A fitted model's guesses for materials that may not exist

With ML-r²SCAN, we obtain for the (100) surface plane of CaZrN2 (space group I41/amd, No. 141) a VBM depth below vacuum of 3.33 eV.

With ML-r²SCAN+rVV10 on a learned potential's paths, we obtain for S_{i} diffusion in Hg5Se3S2 (space group Cmcm, No. 63) (path: the easiest) an activation energy for migration of 0.39 eV.

Calculations on the (10-10) surface plane of BaScPO5 (space group P3121, No. 152) (from the bulk band edges) with ML-HSE06 yield a VBM depth below vacuum of 7.58 eV.

With ML-r²SCAN+rVV10, we obtain for the (001) surface plane of LaYSb (space group I4/mmm, No. 139) a surface formation energy of 0.81 J m⁻².

Calculations on amorphous Si–Sb–Te–Se (17 at.% Si, 3 at.% Sb, 64 at.% Te and 16 at.% Se) with ML-r²SCAN+D3 (remark: a learned potential made the glass) yield a ΔE_f of -0.03 eV/atom.

With ML-r²SCAN+D3, we obtain for amorphous Ge–Si–As–Te (9 at.% Ge, 25 at.% Si, 9 at.% As and 57 at.% Te) (remark: a learned potential made the glass) an estimated energy gap excluding band tails of 1.20 eV.

With ML-r²SCAN, we obtain for the IrTi/a-Al2O3 interface (remark: a learned potential made the glass) an ideal work of separation with unrelaxed surfaces of 2.77 J m⁻².

With ML-r²SCAN+rVV10, we obtain for the (11-20) surface of RaBON (space group R3c) a VBM depth below vacuum of 2.44 eV.

With an ML model of the study of adsorption in HSE06+D4 (starting from r²SCAN's structures), we obtain for the (210) surface of Al4Ge3 (space group Fd-3m) an energy change on hydrogen adsorption using the HSE06 hybrid functional with Grimme's D4 dispersion of -0.37 eV.

With ML-HSE06, we obtain for the (211) surface plane of AcErO3 (space group Pbam, No. 55) (from the bulk band edges) (remark: 4f levels left out) a VBM depth below vacuum of 6.07 eV.

With ML-r²SCAN+rVV10 with HSE06 band edges, we obtain for a zinc metagermanate (0001) (R-3)/copper niobium sulfide (110) (P-43m) stack a valence band offset (ZnGeO3 relative to Cu3NbS4) of -2.05 eV.

Calculations on amorphous Ta–Si (17 at.% Ta and 83 at.% Si) with ML-r²SCAN with HSE06's shift (remark: a learned potential made the glass; this method failed a lab check) yield an estimated optical band gap (Tauc) of 1.84 eV.

With ML-r²SCAN, we obtain for apatite pentacalcium fluoride triphosphate a static k value of 10.0.

Calculations on BaMgOS (space group Cmcm, No. 63) with ML-GW (G0W0 from r²SCAN) yield an estimated band gap of 4.82 eV.

With ML-r²SCAN, we obtain for crystalline HfN on amorphous HfO2 (remark: a learned potential made the glass) an ideal work of separation with unrelaxed surfaces of 2.78 J m⁻².

Calculations on LiCa3Mg3AlO8 (space group P3221) with ML-r²SCAN+U yield a compression modulus of 119 GPa.

Calculations on a single Cu ↔ Sc site swap in ScCu2 (space group Imma, No. 74) (charge: 0) with ML-r²SCAN yield a site-exchange energy for two neighboring atoms of 2.00 eV.

With ML-HSE06, we obtain for KTlBa5Nb8O26 (space group C2/m, No. 12) an estimated band gap of 2.51 eV.

Calculations on the In3Tc/a-HfO2 interface, with 2 interfacial O atoms per nm² with ML-r²SCAN (remark: a learned potential made the glass) yield an ideal work of separation with unrelaxed surfaces of 1.41 J m⁻².

Calculations on RbHSO4 (space group Pc) with ML-r²SCAN yield a ΔH_f of -1.66 eV/atom.

With ML-r²SCAN with HSE06's shift, we obtain for amorphous lanthanum magnesium titanium yttrium oxide (Mg/(La+Mg+Ti+Y) = 0.24, Ti/(La+Mg+Ti+Y) = 0.23, Y/(La+Mg+Ti+Y) = 0.06) (remark: a learned potential made the glass; this method failed a lab check) an estimated optical band gap (Tauc) of 4.67 eV.

With ML-r²SCAN+rVV10 with HSE06 band edges, we obtain for La(111) on YOF(0001) (rhombohedral oxyfluoride structure) a Φ_Bn of 1.55 eV.

Calculations on the purple plague (111)/monolayer bismuth oxyiodide junction with ML-r²SCAN+rVV10 with HSE06 band edges (remark: this method failed a lab check) yield a Φ_Bn of -0.55 eV.

With ML-r²SCAN+rVV10, we obtain for amorphous Sb–Te–Se (37 at.% Sb, 28 at.% Te and 35 at.% Se) (remark: a learned potential made the glass) an E-modulus of 20.1 GPa.

Calculations on amorphous IGZO (Ga:In:Zn = 55:24:21) with ML-r²SCAN+rVV10 (remark: a learned potential made the glass) yield an energy of formation of -1.87 eV/atom.

With ML-r²SCAN, we obtain for Bi2Pt3Si4 (space group Cmce, No. 64) a ħω_p of 3.84 eV.

Calculations on DyCu2Ga3 (space group P6/mmm, No. 191) with ML-r²SCAN, from the Fermi surface yield a ⟨ω_p⟩ of 5.12 eV.

Calculations on NiWO(PO4)2 (space group Pnma, No. 62) with ML-HSE06 yield an estimated band gap of 3.31 eV.

Calculations on Sc3InN(100) (Pm-3m) on a Gd3BiO3(100) (C2/m) substrate with ML-r²SCAN+rVV10 with HSE06 band edges (remark: this method failed a lab check; 4f levels left out) yield a Φ_Bn of 0.76 eV.

Calculations on amorphous Sb82Sc18 oxynitride with 16% N with an ML model of a learned potential yield a density of 4.90 g cm⁻³.

Calculations on amorphous silicon gallium oxide (Ga/(Si+Ga) = 0.26) with ML-r²SCAN+rVV10 (remark: a learned potential made the glass) yield an E-modulus of 63 GPa.

With ML-r²SCAN+rVV10, we obtain for CsCeFeS3 (space group Cmcm, No. 63) (remark: without LO-TO splitting) a top zone-centre optical mode of 332 cm⁻¹.